Surrogate-model predictions

anatase titanium dioxide [No. 141], interstitial H diffusion, q = -1 by ML-HSE06 → migration barrier 0.71 eV
diamond-cubic carbon [No. 227], diffusion of C-site Te via C vacancies, q = +1 by estimated r²SCAN → migration barrier 10.65 eV
cubic Sc2O3 [Ia-3], Se on O's site next to Y on Sc's site by ML-predicted HSE06 → pairing energy (positive means attraction) for neutral defects 0.1 eV
monoclinic hafnium oxide, Re-for-Hf substitution paired with an Ag-for-Hf substitution by surrogate HSE06 → pairing energy (positive means attraction) for Ag_Hf (q = -1) + Re_Hf (q = +3) → (Ag_Hf–Re_Hf) (q = +2) 0.89 eV
alpha-quartz SiO2 [P3221], As on O's site next to Ca on Si's site by ML-predicted HSE06 → pairing energy (positive means attraction) for As_O (q = 0) + Ca_Si (q = -1) → (As_O–Ca_Si) (q = -1) 3.75 eV
silicon (Si), substitutional Sb paired with substitutional Ba by ML-estimated HSE06 → pairing energy (positive means attraction) for Ba_Si (q = +1) + Sb_Si (q = +1) → (Ba_Si–Sb_Si) (q = +2) 0.19 eV
zinc-blende SiGe [F-43m], Ba on Si's site next to interstitial Li, an ordered alloy by surrogate HSE06 → pairing energy (positive means attraction) for Ba_Si (q = 0) + Liᵢ (q = +1) → (Ba_Si–Liᵢ) (q = +1) 0.53 eV
gallium nitride (GaN), O in an interstitial position paired with a Cu-for-Ga substitution by ML-estimated HSE06 → pairing energy (positive means attraction) for n-type limit, E_F = E_c -0.87 eV